At the ML-r2SCAN+rVV10 level, BeSnP2 (I-42d) (temperature: 300) shows a κ$_L$ (avg., isotopically pure, 300 K, r2SCAN-BTE) of 42 W/(m K).

According to ML-DFT-r2SCAN, HfOs on Si(111), with segregated Pt has a specific interface energy γ$_i$ of 0.44 J/m^2.

At the ML-DFT-r2SCAN level, MgSe (P-43m) shows a shear modulus G of 15.7 GPa.

At the ML-r2SCAN with HSE06's shift level, non-crystalline Zr$_{0.37}$Si$_{0.24}$Te$_{0.22}$La$_{0.17}$O$_{0.978}$N$_{0.625}$ (remark: a learned potential made the glass; this method failed a lab check) shows an estimated E$_{Tauc}$ of 3.23 eV.

According to ML-r2SCAN with hybrid band edges, the a-Tm$_2$O$_3$/GaN heterojunction (remark: a learned potential made the glass; this method failed a lab check; 4f levels left out) has a conduction-band offset (insulator minus the semiconductor) of 1.33 eV.

According to ML-DFT-r2SCAN, W$_2$Be$_3$Si (P4$_3$32, No. 212) has an ω$_p$ of 3.54 eV.

According to ML-DFT-HSE06, S$_{As}$ in Ge$_2$SiAs$_2$ (C2/m, No. 12) (remark: further charges may be stable) has a (0/+1) donor level above the valence band of 0.66 eV.

At the ML-r2SCAN with hybrid band edges level, the a-B$_{0.8}$La$_{0.2}$O$_{1.09}$N$_{0.27}$/SiGe heterojunction (remark: a learned potential made the glass; this method failed a lab check) shows a conduction-band offset (insulator minus the semiconductor) of 3.09 eV.

According to ML-r2SCAN+U, Co₂TeReO₆ (R3) has a bulk modulus B of 76 GPa.

According to ML-r2SCAN+rVV10, the BeO(11$\bar{2}$0)/Ni(111) interface (remark: this method failed a lab check) has a W$_{sep}$ of 0.94 J/m^2.

According to ML-DFT-r2SCAN, neutral Vac$_{O}$ in AgVO(AsO$_4$) (P2$_1$/c, No. 14) (oxygen-rich environment) has a formation energy of 2.36 eV.

At the ML-DFT-r2SCAN level, Gd$_2$OSCl$_2$ (R$\bar{3}$m, No. 166) (at a temperature of 300 K) shows a monoisotopic lattice thermal conductivity of 3.8 W/(m K).

At the ML-r2SCAN+rVV10 level, Ni$_5$AsTe$_2$ (I4/mmm, No. 139) shows an estimated band gap of 0.00 eV.

According to ML-DFT-r2SCAN, Ni2Ga3 on F-terminated diamond(110) has a specific interface energy γ$_i$ of -3.48 J/m^2.

According to ML-r2SCAN+rVV10 with HSE06 band edges, the Fm$\bar{3}$m Li$_2$S(111)/Pmc2$_1$ ScAlN$_2$(010) [wurtzite (10-10)] heterojunction has a valence-band offset (film minus the substrate) of -0.95 eV.

At the ML-HSE06 with spin–orbit coupling level, In0.875Ga0.125As/In0.625Al0.3125Ga0.0625P on InP(001) (remark: this method failed a lab check) shows a valence-band offset (first layer minus the second layer) of 0.57 eV.

According to ML-r2SCAN+rVV10, I4/mmm Pt2Si(101) on I4/mmm Bi2O2Se(112) (remark: this method failed a lab check) has a W$_{sep}$ of 1.11 J/m^2.

At the ML-r2SCAN+rVV10 with HSE06 band edges level, the Immm Sr$_2$PdO$_3$(001)/Fd$\bar{3}$m Ge(100) heterojunction, fit 3 shows a valence-band offset (film minus the substrate) of -1.64 eV.

According to ML-r2SCAN+rVV10, P6$_3$mc InN(0001)A covered by P6$_3$/mmc Tm(10$\bar{1}$0) (remark: this method failed a lab check) has a W$_{sep}$ of 4.22 J/m^2.

At the ML-DFT-r2SCAN level, BaZnSbTe$_4$ (C2, No. 5) shows an electron band mass of 0.48 m₀.

At the ML-r2SCAN+rVV10 level, SnSiSe$_3$(001) surface (Pnma, No. 62) shows a VBM depth below vacuum of 5.36 eV.

According to ML-DFT-HSE06, the (011) surface of MgMoO4 (P2/c) (from the bulk band edges) has a VBM depth below vacuum of 7.88 eV.

According to ML-r2SCAN+rVV10 with HSE06 band edges, the CoSi$_2$(110)/1L WSi$_2$N$_4$ junction (remark: this method failed a lab check) has a Φ$_{Bn}$ of 1.78 eV.

At the ML-DFT-r2SCAN level, a Nb$_3$Pt gate electrode on a-ZrO$_2$, with 7 interfacial O atoms per nm² (remark: a learned potential made the glass) shows an unrelaxed W$_{sep}$ of 3.14 J/m^2.

At the ML-r2SCAN+rVV10 with HSE06 band edges level, the CaZrO$_3$(001)/TiN(001) interface shows a Φ$_{Bn}$ of 1.17 eV.

At the ML-r2SCAN with HSE06 band edges level, the NiB/O-terminated diamond(001) contact (remark: this method failed a lab check) shows a Φ$_{Bn}$ of 3.11 eV.

At the ML-DFT-HSE06 level, Ca2MnB6O12 (R-3) shows an electronic dielectric constant of 2.70.

According to ML-DFT-HSE06, Sr$_3$BiV$_3$O$_{12}$ (C2/m, No. 12) has an electronic dielectric constant of 3.75.

At the ML-DFT-r2SCAN level, Pm$_8$Gd$_{12}$Co$_5$Ag$_5$ (P4/mcc, No. 124) shows a formation enthalpy of -0.10 eV atom⁻¹.

At the ML-r2SCAN+U level, SrWO$_2$ (P4/mmm, No. 123) shows an estimated band gap of 0.00 eV.

According to ML-r2SCAN+rVV10, Zn$_3$SiTe$_2$F$_6$ (C2/m, No. 12) has a formation enthalpy of -2.21 eV atom⁻¹.

At the ML-DFT-r2SCAN level, BaPtSnH$_2$ (Pmmm, No. 47) shows an estimated band gap of 0.00 eV.